{"compound": "I41/amd CaCrO4(100) on P63mc CdSe(11-20)", "method": "ML-r2SCAN+rVV10", "interfacial dipole energy [eV]": -0.2}
{"compound": "Fm-3m CdO(100) on C2/c CaGa4O7(100)", "method": "ML-r2SCAN+rVV10", "interfacial dipole energy [eV]": -1.8}
{"compound": "Fm-3m VN(100) on I41/a SrWO4(001)", "method": "ML-r2SCAN+rVV10", "interfacial dipole energy [eV]": 0.3}
{"compound": "P-4m2 HgCdTe2(100) [zincblende (110)] on Fddd Sc2Te3(001)", "method": "ML-r2SCAN+rVV10", "interfacial dipole energy [eV]": -0.2}
{"compound": "Mo3Ge(100) on top of BaSb2O6(10-11)", "method": "ML-r2SCAN+rVV10", "interfacial dipole energy [eV]": -0.3}
{"compound": "cubic ZnS(110) on top of BaSnO3(110)", "method": "ML-r2SCAN+rVV10", "interfacial dipole energy [eV]": 1.1}
{"compound": "Al(100) on top of TiS3(001)", "method": "ML-r2SCAN+rVV10", "interfacial dipole energy [eV]": -0.8}
{"compound": "P63/mmc Co(0001) on Fm-3m ThO2(111)", "method": "ML-r2SCAN+rVV10", "interfacial dipole energy [eV]": 1.8}